ML-r²SCAN predicts that amorphous W0.68Hf0.16Co0.09B0.07 alloy (remark: a learned potential made the glass) has a formation energy of 0.24 eV/atom.
ML-r2SCAN+rVV10 predicts that a-Zn0.48Sn0.29Si0.23O1.52 (remark: a learned potential made the glass) has a formation energy of -2.00 eV/atom.
ML-r²SCAN gives amorphous In0.46Nb0.26Ni0.17Fe0.11 alloy (remark: a learned potential made the glass) a formation energy of 0.14 eV/atom.
ML-r2SCAN+rVV10 gives amorphous Ag22Te6Sb3Se69 (remark: a learned potential made the glass) a formation energy of 0.03 eV/atom.
ML-r2SCAN+rVV10 predicts that amorphous B72C19H9 at 2.052 g/cm³ (remark: a learned potential made the glass) has a formation energy of 0.25 eV/atom.
ML-r2SCAN+rVV10 gives amorphous hafnium aluminum oxynitride (Al/(Hf+Al) = 0.33, N/(N+O) = 0.64) (remark: a learned potential made the glass) a formation energy of -2.28 eV/atom.
ML-r2SCAN+rVV10 predicts that amorphous aluminum zirconium oxynitride (Zr/(Al+Zr) = 0.34, N/(N+O) = 0.52) (remark: a learned potential made the glass) has a formation energy of -2.32 eV/atom.
ML-r2SCAN+rVV10 gives amorphous silicon-carbon-nitrogen-hydrogen (50 at.% Si, 28 at.% C, 11 at.% N and 11 at.% H, 2.388 g/cm3) (remark: a learned potential made the glass) a formation energy of -0.01 eV/atom.
ML-r2SCAN+rVV10 gives melt-quenched amorphous Ta–Bi–Zn–Al–O (18.6 at.% Ta, 7.7 at.% Bi, 3.7 at.% Zn, 3.3 at.% Al and 66.7 at.% O) (remark: a learned potential made the glass) a formation energy of -2.64 eV/atom.
ML-r²SCAN gives amorphous Al0.61B0.27Co0.12 alloy (remark: a learned potential made the glass) a formation energy of -0.02 eV/atom.
ML-r2SCAN+rVV10 predicts that amorphous Cr63Zr37 oxynitride with 10% N (remark: a learned potential made the glass) has a formation energy of -2.64 eV/atom.
ML-r2SCAN+rVV10 predicts that a-Pb0.57Si0.43O1.43 (remark: a learned potential made the glass) has a formation energy of -2.19 eV/atom.